Machine-learning estimates, not calculations

We ran ML-estimated r²SCAN+rVV10 on Bi2O2Se(112) covered by Nb(100) (remark: this method failed a lab check: work of separation) and found that its work of separation is 3.33 J/m².